Surrogate-model predictions (not calculations)

Formula, Symmetry, Functional, Absorption of a small sphere in water (700 to 1350 nm) [μm²/μm³]
VBe2, Fd-3m, ML-r²SCAN, 4.27
Nb2RuNi3, Cmmm, ML-r²SCAN, 3.07
AuTlSn, Pnma, ML-r2SCAN+rVV10, 2.85
Cr7Al2, P-31m, ML-r²SCAN, 3.04
Eu2TiCo10Ge14Au, P2_1/m, ML-r²SCAN, 4.45
Y6P5Se, C2/m, ML-r²SCAN, 5.05
SiTh2N2, I4/mmm, ML-r²SCAN, 15.5
ZrTaCo, R-3m, ML-r²SCAN, 3.59
LaY2Ga2, I4/mmm, ML-r²SCAN, 5.57
TaPtB2, Amm2, ML-r²SCAN, 4.73
TiFe2Rh9, P4/mmm, ML-r²SCAN, 2.25
Ca4MgPdZn2, R-3m, ML-r²SCAN, 6.38
Mg6NiRh2, P4_2/mnm, ML-r²SCAN, 5.58
YSr2Al4, I4/mmm, ML-r²SCAN, 5.91
Sr2Ag, I4/mcm, ML-r²SCAN, 6.16
TiVWAl, F-43m, ML-r²SCAN, 3.69
NbMnP, Pnma, ML-r²SCAN, 4.11
Zn2O, R-3m, ML-r²SCAN, 4.83
Zn11Fe2Pd9Au2, P4/mmm, ML-r²SCAN, 4.05
Sr2Rh2Ga, Fdd2, ML-r²SCAN, 6.52
Mn12Al3Zn9Ir6Pd2, P2_1/m, ML-r²SCAN, 4.54
Sc6Ga6SiPd10, P-31m, ML-r²SCAN, 5.96
PaNiAg4, P2/m, ML-r²SCAN, 4.79
BaZrSn2, P4/mmm, ML-r²SCAN, 5.75
SrLa10Cu9Pd3Pt, P4/nmm, ML-r²SCAN, 6.14
MgZrIrPt, I-4m2, ML-r²SCAN, 3.85
Ca2Y2Al15GaPt2, P3m1, ML-r²SCAN, 4.09
Si2Zn3Ga3, Pmmm, ML-r²SCAN, 2.02
Ca5Mg2Ga2, Cmce, ML-r²SCAN, 5.93
LaCu6Ga6, Immm, ML-r²SCAN, 4.14
Hf5Al2V7Fe6, Immm, ML-r²SCAN, 3.90
NbIrCoPd, Pmmm, ML-r²SCAN, 2.20